# Approximate values from a learned model for possibly hypothetical materials (not first-principles results)

ML-DFT-r2SCAN predicts that the (112) tetragonal Fe2Pt surface in I4/mmm, tetragonal has a surface energy of 2.1 J/m^2.
ML-DFT-HSE06 gives a missing P atom (v_P) in monoclinic GaAl2P3 in Cc, monoclinic (remark: further charges may be stable) an acceptor level (0/-) above Ev of 1.5 eV.
ML-DFT-r2SCAN gives a-Al17.3Mg12.1Si10.9O59.8 (remark: a learned potential made the glass) a static dielectric constant of 7.5.
ML-DFT-HSE06 predicts that the (001) triclinic C9H14N2O2 surface in P-1, triclinic (from the bulk band edges) has a VBM depth below vacuum of 5.9 eV.
ML-r2SCAN+rVV10 predicts that calcite-type CaCO3(10−14) covered by Nb(110) (remark: this method failed a lab check) has a reversible work per unit area to separate the interface into two free surfaces of 0.9 J/m^2.
ML-r2SCAN+rVV10 predicts that amorphous lanthanum-sulfur (31 at.% La and 69 at.% S) (remark: a learned potential made the glass) has an E of 46 GPa.
ML-DFT-r2SCAN gives hexagonal YZr2NbSnC3 in P63mc, hexagonal an E_f of -0.8 eV/atom.
ML-r2SCAN+rVV10 predicts that amorphous germanium-arsenic-antimony (23 at.% Ge, 49 at.% As and 28 at.% Sb) (remark: a learned potential made the glass) has an E of 38 GPa.
ML-r2SCAN+rVV10 predicts that orthorhombic RbPSe6 in Pca21, orthorhombic has an electron effective mass of 1.8 m₀.
ML-HSE06+SOC gives the SiGe (Ge content 84.375%)/SiGe (Ge content 75%) heterojunction grown on Si0.59Ge0.41(001) (remark: this method failed a lab check) a VBO (first layer − the second layer) of 0.1 eV.
ML-r2SCAN+rVV10 gives amorphous platinum-silicon (39 at.% Pt and 61 at.% Si, ρ = 1.812 g/cm³) (remark: a learned potential made the glass) an E of 90 GPa.
ML-DFT-r2SCAN predicts that a neutral missing Na atom (v_Na) in orthorhombic HfMgNaAu in Pmmm, orthorhombic (sodium chemical potential at its upper limit) has a formation enthalpy of 0.5 eV.
ML-r2SCAN+D3 gives amorphous germanium-tellurium-sulfur (34 at.% Ge, 9 at.% Te and 57 at.% S) (remark: a learned potential made the glass) a formation energy E_f of -0.2 eV/atom.
ML-DFT-r2SCAN gives the (40-1) monoclinic InTi4N5 surface in C2, monoclinic a r²SCAN ΔE_ads(H) of -0.3 eV.
ML-r2SCAN+rVV10 with HSE06 band edges gives LaP(100) on Dy2O3(110) (remark: 4f levels left out) a VBO (film − the substrate) of 3.2 eV.
ML-DFT-r2SCAN predicts that orthorhombic Mg4NiSn in Immm, orthorhombic has a predicted energy gap of 0.0 eV.
ML-DFT-r2SCAN predicts that orthorhombic C12H8N4O in Fdd2, orthorhombic has a predicted energy gap of 2.9 eV.
ML-DFT-r2SCAN predicts that Sr12Cu6Al in Im-3 has a modulus of rigidity of 11 GPa.
ML-r2SCAN+rVV10 predicts that Te and Hg on each other's sites in Hg3BeTe4 in P-43m (charge: 0) has an energy required to interchange two atoms on nearby lattice sites of 2.7 eV.
ML-DFT-r2SCAN gives RhO2 on Si(110), with segregated Zr an energy per unit interface area of -5.7 J/m^2.
ML-r2SCAN+rVV10 with HSE06 band edges gives X1 oxyorthosilicate-type La2SiO5(100) covered by Cu(111) an n-type Schottky barrier of 2.9 eV.
ML-r2SCAN with HSE06 band edges predicts that the GaN(000-1)/LaGe interface (remark: this method failed a lab check) has an n-type Schottky barrier of 1.1 eV.
an ML model of the study of adsorption in HSE06 (starting from r2SCAN's structures) predicts that the (001) surface of TiNbN2 in C2/m has an adsorption energy E_ads of S at the HSE06 level of -1.4 eV.
ML-DFT-r2SCAN predicts that KTaSi3O9 in P-6c2 has a modulus of rigidity of 53 GPa.
ML-DFT-r2SCAN gives a crystalline NbWC2/a-SiO2 gate stack (remark: a learned potential made the glass; this method failed a lab check) a gate electrode EWF of 4.1 eV.
ML-DFT-HSE06 gives orthorhombic BaNa4CaSn2Se8 in Pmmn, orthorhombic an optical dielectric constant of 4.9.
ML-DFT-r2SCAN gives trigonal La3Mg2Al in P3m1, trigonal a predicted energy gap of 0.0 eV.
ML-DFT-r2SCAN predicts that Sr2ZrTi2O8 in P1 (remark: without LO-TO splitting) has a maximum zone-center phonon frequency (no LO-TO splitting) of 819 cm-1.
ML-HSE06+SOC gives the InAlAs (In content 68.75%)/GaAsP (P content 18.75%) heterojunction grown on GaSb(110) (remark: this method failed a lab check) a VBO (first layer − the second layer) of -0.3 eV.
ML-DFT-r2SCAN predicts that orthorhombic Mn2Pt2GeSi in Pmc21, orthorhombic has a plasma frequency of 3.4 eV.
ML-DFT-r2SCAN predicts that triclinic Ba4ZrTi3Si4O20 in P-1, triclinic has an isotropic average of the lattice thermal conductivity tensor at 300 K without isotopic disorder (phonon Boltzmann equation, r2SCAN meta-GGA) of 2.8 W m-1 K-1.
ML-DFT-r2SCAN gives RbNa7(C2O4)4 in P1 an electron effective mass of 8 m₀.